## amorphous Sr45Hf36Zr19 oxide
ML-r2SCAN+rVV10 results
remark: a learned potential made the glass
Young's modulus: 89 GPa

## AlGaAs$_2$ with an a-ErGaO$_3$ overlayer
ML-r2SCAN with hybrid band edges results
remark: a learned potential made the glass; this method failed a lab check; 4f levels left out
electron barrier: 0.34 eV